GaFeOSe2(010) slab (Pnma), from the bulk band edges by ML-r2SCAN meta-GGA -> valence band maximum below the vacuum level 6.00 eV
gold(100)/bismuth orthosilicate (100) interface, coincidence cell 4 by ML-r2SCAN+rVV10 with HSE06 band edges (remark: this method failed a lab check) -> electron barrier height 2.26 eV